Estimates, from a fitted model

# ML-estimated Debye temperature θ_D [K]; ML-estimated shear modulus [GPa]
Sn4PdCs3 131 7.9
Li11P3S13 333 14.0
KYSe0.2S1.8 318 29.2
ordered Zn0.5Mg0.5 (Pm-3m) 347 27.2
Pb2Pt3 (P6_3/mmc) 189 39.8
Pd2HgTe2 (P2_1/m) 163 20.6
TiScIr2 322 88
Sb3Ru 269 58
LuSn4Ru 254 49.5
OsReMo 403 155
Ge13Ca 300 34.3
Mn6Ru4Pt 395 102
DyCu4Ge2 325 50
Ca2NiTe0.46W0.54O6 486 72
Hf0.4Ti0.6F4 371 36.7
LuSi2Ni2 381 68
PdGa3Pr 282 40.5
Co2LuB2C 423 82
Zr0.27Ta0.73B 600 207
Sc0.92Ta0.08NiP 513 90
Au0.1Pt0.9Te2 198 30.3
Ce5AgCd3 157 17.8
VSn2H3CCl2O3 237 14.5
LiSi2C 717 65
ytterbium disilicide 355 50.0
KTi2Te 225 20.6
ScBiPt 234 48.6
Co4CeGe12 368 65
SrCl2Ga2 237 18.5
Ge4Ir 321 63
HgHfY 219 41.5
CoTi2Se4 (C2/m) 287 42.4